Estimated by a model fitted to DFT

When an Ir2Si(100)/HoN(100) stack is calculated with estimated r2SCAN+rVV10 (remark: this method failed a lab check: work of separation), the interfacial work of separation is 2.89 J m⁻².
We ran estimated r2SCAN+rVV10 on a body-centered cubic W(110)/Re(10-11) stack and found that its interfacial work of separation is 6.31 J m⁻².
We ran estimated r2SCAN+rVV10 on a NbGa3(001)/Sb(0001) stack and found that its interfacial work of separation is 1.22 J m⁻².
We ran estimated r2SCAN+rVV10 on a Mg(0001)/cubic CdS(111)A stack (remark: this method failed a lab check: work of separation) and found that its interfacial work of separation is 0.96 J m⁻².
We ran estimated r2SCAN+rVV10 on a LaCuO3(01-12)/Ca(100) stack and found that its interfacial work of separation is 5.44 J m⁻².
When a Pd3Sn(110)/Ca3SnO(110) stack is calculated with estimated r2SCAN+rVV10 (remark: this method failed a lab check: work of separation), the interfacial work of separation is 2.2 J m⁻².
We ran estimated r2SCAN+rVV10 on an Al(100)/GeF2(101) stack (remark: this method failed a lab check: work of separation) and found that its interfacial work of separation is 0.66 J m⁻².
We ran estimated r2SCAN+rVV10 on a hexagonal C(0001)/YPt3(100) stack and found that its interfacial work of separation is 0.74 J m⁻².
We ran estimated r2SCAN+rVV10 on a NiAs(10-10)/KBr(100) stack (remark: this method failed a lab check: work of separation) and found that its interfacial work of separation is 0.24 J m⁻².
We ran estimated r2SCAN+rVV10 on a BP(111)A/ε-GaSe(0001) stack and found that its interfacial work of separation is 0.35 J m⁻².
When a LaSb(100)/Mo2N(001) stack is calculated with estimated r2SCAN+rVV10, the interfacial work of separation is 1.73 J m⁻².
We ran estimated r2SCAN+rVV10 on a CuAl2(101)/TiRu(100) stack and found that its interfacial work of separation is 4.75 J m⁻².
When a NbPd3(101)/BeAl2O4(100) stack is calculated with estimated r2SCAN+rVV10 (remark: this method failed a lab check: work of separation), the interfacial work of separation is 2.93 J m⁻².
We ran estimated r2SCAN+rVV10 on a HfSiS(001)/ScAlO3(100) stack (remark: this method failed a lab check: work of separation) and found that its interfacial work of separation is 0.38 J m⁻².
When a BaHI(001)/LaSF(001) stack is calculated with estimated r2SCAN+rVV10, the interfacial work of separation is 0.17 J m⁻².
We ran estimated r2SCAN+rVV10 on a Rh(110)/NiGe(001) stack and found that its interfacial work of separation is 3.99 J m⁻².
When a RhTe(10-10)/In(001) stack is calculated with estimated r2SCAN+rVV10, the interfacial work of separation is 1.25 J m⁻².
We ran estimated r2SCAN+rVV10 on a ZnSb2O6(100)/BeS(100) stack and found that its interfacial work of separation is 2.16 J m⁻².
When an Ir(110)/K3P(10-10) stack is calculated with estimated r2SCAN+rVV10 (remark: this method failed a lab check: work of separation), the interfacial work of separation is 1.77 J m⁻².
We ran estimated r2SCAN+rVV10 on Ba(110) on a K2NiF4-type Sr2TiO4(001) substrate (remark: this method failed a lab check: a work of adhesion's change between two substrates) and found that its interfacial work of separation is 0.69 J m⁻².
We ran estimated r2SCAN+rVV10 on a TaRu(101)/Nb2AlC(10-10) stack and found that its interfacial work of separation is 3.61 J m⁻².
We ran estimated r2SCAN+rVV10 on a Pb2ZrTiO6(100) [perovskite (110)]/NaCl(100) stack and found that its interfacial work of separation is 0.57 J m⁻².
We ran estimated r2SCAN+rVV10 on a Cu2GeTe3(010)/Rb2PtCl6(100) stack (remark: this method failed a lab check: work of separation) and found that its interfacial work of separation is 0.17 J m⁻².
When a Mg2Ge(110)/Tm2O2S(0001) stack is calculated with estimated r2SCAN+rVV10, the interfacial work of separation is 1.19 J m⁻².